{"compound": "O5 Si1 Sn1 Zn1", "space_group": "C2/c", "system": "tin self-interstitial", "method": "ML-DFT-HSE06", "remark": "further charges may be stable", "ε(+1/0) − E_v [eV]": 4.25}
{"compound": "Ac1 C2 La1 N4 O1", "space_group": "P-1", "method": "ML-DFT-r2SCAN", "estimated energy gap [eV]": 3.57}
{"compound": "Al1 C4 Ti3", "space_group": "Pm-3m", "method": "ML-DFT-r2SCAN", "average linear thermal expansion coefficient at 300 K [10⁻⁶/K]": 7.3}
{"compound": "fcc copper", "system": "isolated Pd impurity", "method": "ML-DFT-r2SCAN", "heat of solution ΔH_sol from the pure element [eV]": -0.33}